Output of a DFT surrogate for materials that may not exist (not simulated directly).

When Be4Te3S (P3m1) is calculated with ML-DD-RSH-CAM with spin-orbit coupling, the predicted band gap is 2.31 eV.